{"formula": "La₆V₄Te₉ (lanthanum vanadium telluride)", "sg": "Pmm2", "xc": "ML-HSE", "predicted band gap [eV]": 0.04}
{"formula": "Ag2GeSbPd4", "sg": "Pmn21", "xc": "ML-HSE", "predicted band gap [eV]": 0.00}
{"formula": "ThSiSeS₃", "sg": "C2", "xc": "ML-HSE", "predicted band gap [eV]": 2.79}
{"formula": "Eu₂TeO₆", "sg": "P4₂/mnm", "xc": "ML-HSE", "predicted band gap [eV]": 3.17}
{"formula": "Rb₄Hf₅O₁₂ (rubidium hafnium oxide)", "sg": "I4̄", "xc": "ML-HSE", "predicted band gap [eV]": 5.25}
{"formula": "Bi₃Al₆Be₂As₅O₂₃", "sg": "P2₁", "xc": "ML-HSE", "predicted band gap [eV]": 4.39}
{"formula": "V₁₆H₁₅AgN₄Cu₃Se", "sg": "P1̄", "xc": "ML-HSE", "predicted band gap [eV]": 0.00}
{"formula": "Sn(ZnF4)2", "sg": "C2", "xc": "ML-HSE06+D3", "predicted band gap [eV]": 5.71}
{"formula": "SrLaAuS3", "sg": "P21/m", "xc": "ML-HSE", "predicted band gap [eV]": 0.77}
{"formula": "InAl₂₆P₂₇ (indium aluminum phosphide)", "sg": "F4̄3m", "xc": "ML-HSE", "predicted band gap [eV]": 2.40}
{"formula": "Rb5Hf2Zr3Ga5O20", "sg": "Pmc21", "xc": "ML-HSE", "predicted band gap [eV]": 5.14}
{"formula": "Zr₂Cs₁₂C₃I₉Cl₄", "sg": "P1", "xc": "ML-HSE", "predicted band gap [eV]": 1.61}
{"formula": "Ti₃Te₄Se₂", "sg": "P3m1", "xc": "ML-HSE", "predicted band gap [eV]": 0.00}
{"formula": "Rb-Na-Cd-Sn compound RbNa₃Cd₂Sn₂", "sg": "Pm", "xc": "ML-HSE", "predicted band gap [eV]": 0.05}
{"formula": "InPO₄", "sg": "P3₁21", "xc": "ML-GW (G0W0@r²SCAN)", "predicted band gap [eV]": 6.54}
{"formula": "Ho₃LuO₆ (holmium lutetium oxide)", "sg": "R3̄", "xc": "ML-DD-r²SCANH", "remark": "4f levels left out", "predicted band gap [eV]": 6.85}